Machine-learning estimates, not calculations

According to ML-predicted HSE, Be on Hf's site next to Sn on Hf's site in HfO2 (Pca21) (remark: shallow levels aren't counted) has a (0/2-) thermodynamic transition level below the conduction band edge of 4.63 eV. According to ML-estimated HSE, a nearest-neighbor Al_Si–Be_C pair in 4H-SiC (remark: shallow levels aren't counted) has a (1-/2-) thermodynamic transition level below the conduction band edge of 1.37 eV.